Task: estimate the ML-r2SCAN with HSE06 band edges result for the TaIr–Ga2AsSb(001) interface (remark: this method failed a lab check).
Answer: n-SBH 0.10 eV

Q: What does ML-r²SCAN give for strontium gallate (SrGa2O4) in Fddd, #70?
A: The shear elastic modulus is 39.0 GPa.

Q: What does ML-r²SCAN give for amorphous Al23Ni65P12 (remark: a learned potential made the glass; the modulus is about 15% above a fully relaxed glass's)?
A: The Young's modulus E is 128 GPa.

Q: What does ML-r²SCAN give for TaPd3 on Si(001), with segregated As?
A: The areal energy density of the interface is 0.23 J/m2.